Surrogate-model predictions

With surrogate r²SCAN+rVV10, we obtain for the tetragonal MgSiAs2(100)/trigonal MgBe2N2(0001) interface a work of separation of 0.8 J/m².

Calculations on Pm-3m CuAu3(111) on I41/amd YSi2(001) with surrogate r²SCAN+rVV10 yield a work of separation of 2.29 J/m².

With surrogate r²SCAN+rVV10, we obtain for the trigonal Ti2O(0001)/cubic Pt(110) interface a work of separation of 6.55 J/m².

Calculations on the hexagonal Zr5Si3(10-10)/cubic GaP(100) interface with surrogate r²SCAN+rVV10 (remark: this method failed a lab check: work of separation) yield a work of separation of 3.11 J/m².

With surrogate r²SCAN+rVV10, we obtain for the tetragonal YVO4(100)/orthorhombic Sn2S3(001) interface a work of separation of 0.32 J/m².

With surrogate r²SCAN+rVV10, we obtain for Pm-3m YbHg(111) on P-3m1 HfTe2(0001) a work of separation of 1.16 J/m².

Calculations on the hexagonal PdTe(10-10)/hexagonal V2GaC(10-10) interface with surrogate r²SCAN+rVV10 yield a work of separation of 1.27 J/m².

With surrogate r²SCAN+rVV10, we obtain for the cubic Ir3Ge7(110)/cubic TbHg(110) interface a work of separation of 2.61 J/m².

Calculations on Fd-3m LaRu2(111) on Pm-3m TiIr3(111) with surrogate r²SCAN+rVV10 yield a work of separation of 3.79 J/m².

With surrogate r²SCAN+rVV10, we obtain for Pm-3m ScAl3(100) on P6/mmm YCu5(10-10) a work of separation of 2.99 J/m².

With surrogate r²SCAN+rVV10, we obtain for P-6m2 TaN(11-20) on P3121 GaPO4(10-10) (remark: this method failed a lab check: work of separation) a work of separation of 1.8 J/m².

With surrogate r²SCAN+rVV10, we obtain for the Os(0001)/TiB(210) (FeB structure) interface (remark: this method has passed no lab check, and failed one on pairs that react) a work of separation of 5.82 J/m².

With surrogate r²SCAN+rVV10, we obtain for the cubic Al(110)/tetragonal Zr5Te4(110) interface a work of separation of 1.08 J/m².

With surrogate r²SCAN+rVV10, we obtain for the orthorhombic CaAg(001)/cubic Co(100) interface a work of separation of 2.29 J/m².

With surrogate r²SCAN+rVV10, we obtain for Pnnm PtGe2(110) on Pnma CaZrO3(010) (remark: this method failed a lab check: work of separation) a work of separation of 0.86 J/m².

Calculations on the tetragonal TaO2(110)/cubic Co2FeAl(100) interface with surrogate r²SCAN+rVV10 yield a work of separation of 2.14 J/m².

Calculations on the orthorhombic Cr3C2(101)/cubic Cu(100) interface with surrogate r²SCAN+rVV10 yield a work of separation of 3.4 J/m².

Calculations on the hexagonal Pd2Si(10-10)/cubic HoTl(110) interface with surrogate r²SCAN+rVV10 yield a work of separation of 2.72 J/m².

Calculations on the cubic ScPt(111)/cubic LaRu2(111) interface with surrogate r²SCAN+rVV10 yield a work of separation of 2.64 J/m².

With surrogate r²SCAN+rVV10, we obtain for the hexagonal PtSn(10-11)/tetragonal CoPt(101) interface a work of separation of 2.82 J/m².

Calculations on the Tl(0001)/Al2O3(100) (β-gallia structure) interface with surrogate r²SCAN+rVV10 (remark: this method failed a lab check: a work of adhesion's change between two substrates) yield a work of separation of 0.45 J/m².

Calculations on the trigonal Ta2N(11-2-1)/tetragonal HfH2(101) interface with surrogate r²SCAN+rVV10 yield a work of separation of 3.21 J/m².

With surrogate r²SCAN+rVV10, we obtain for the Re(0001)/Zr-terminated CaZrO3(010) (orthorhombic perovskite structure) interface (remark: this method failed a lab check: a work of adhesion's change between two substrates) a work of separation of 1.58 J/m².

With surrogate r²SCAN+rVV10, we obtain for Ce(111) on C-ended Ti3AlC(001) (antiperovskite structure) (remark: this method has passed no lab check, and failed one on pairs that react) a work of separation of 2.72 J/m².

Calculations on the hexagonal SrPd5(10-10)/cubic CaSe(100) interface with surrogate r²SCAN+rVV10 (remark: this method failed a lab check: work of separation) yield a work of separation of 1.26 J/m².

Calculations on Fd-3m Bi2Ru2O7(110) on Pca21 HfO2(110) with surrogate r²SCAN+rVV10 (remark: this method failed a lab check: work of separation) yield a work of separation of 2.97 J/m².

Calculations on the tetragonal Ta2B(101)/orthorhombic Ni2Ge(100) interface with surrogate r²SCAN+rVV10 yield a work of separation of 4.66 J/m².

Calculations on the monoclinic CuAl(11-2)/tetragonal NbAs(001) interface with surrogate r²SCAN+rVV10 yield a work of separation of 3.64 J/m².

Calculations on the hexagonal Ta4AlC3(0001)/cubic LaPt2(110) interface with surrogate r²SCAN+rVV10 yield a work of separation of 3.92 J/m².

Calculations on the hexagonal Ti5Si3(10-10)/cubic LiCl(100) interface with surrogate r²SCAN+rVV10 (remark: this method failed a lab check: work of separation) yield a work of separation of 0.77 J/m².

With surrogate r²SCAN+rVV10, we obtain for the orthorhombic Y4C5(010)/orthorhombic Ta5B6(010) interface a work of separation of 3.68 J/m².

With surrogate r²SCAN+rVV10, we obtain for the orthorhombic Ti6Ge5(110)/cubic YMg(111) interface a work of separation of 3.08 J/m².